Machine-learning estimates, not calculations

S migration by the interstitial mechanism in La2O3 [P-3m1] (hexagonal, charge 0) was studied in estimated hybrid DFT (HSE06), where its migration barrier equals 0.95 eV. Migration of the selenium interstitial in tetragonal ZrO$_2$ (doubly positive) was studied in ML-predicted DFT (r2SCAN), where its migration barrier equals 1.53 eV. Within ML-estimated DFT (r2SCAN), I migration by the vacancy mechanism in Ge [Fd-3m] (diamond-cubic, on Ge's site, paired with a vacancy of Ge, charge +2) is found to have a migration barrier of 1.58 eV. Within ML-predicted DFT (r2SCAN), Cu migration by the vacancy mechanism in CdTe [F-43m] (zinc-blende, on Cd's site, paired with a vacancy of Cd, charge -2) is found to have a migration barrier of 1.21 eV. Within surrogate DFT (r2SCAN), migration of the iodine interstitial in tetragonal SrTiO$_3$ (singly positive) is found to have a migration barrier of 1.28 eV. Within surrogate DFT (r2SCAN), Cl migration by the vacancy mechanism in Y2O3 [Ia-3] (bixbyite, on O's site, paired with a vacancy of O, charge +3) is found to have a migration barrier of 1.78 eV. Within ML-predicted hybrid DFT (HSE06), C migration by the vacancy mechanism in ZnTe [F-43m] (zinc-blende, on Te's site, paired with a vacancy of Te, charge -1) is found to have a migration barrier of 2.04 eV.